Estimates, from a fitted model

Columns: ML-estimated energy gap [eV]; ML-estimated Debye temperature θ_D [K]; ML-estimated point of fusion [K]
LiCoB2F9 = 5.11 370 676
K2 Nb2 O7 Sr1 = 3.40 450 1665
Ir0.39Yb1.61Si2O7 = 3.63 470 2026
Ho1 O3 Ru1 = 0.70 410 1976
Er1 S6 Sc3 = 1.86 360 1779
I1 O1 = 2.46 150 456
C0.92Ge0.08 = 4.23 1500 2053
B1 Ca1 La1 O4 = 6.25 440 1943